| formula | space group | system | functional | nitrogen adsorption energy calculated with the RPBE functional [eV] |
|---|---|---|---|---|
| NaHf₂W₃N₅ | Pmmm | (111) face | ML-RPBE | -1.25 |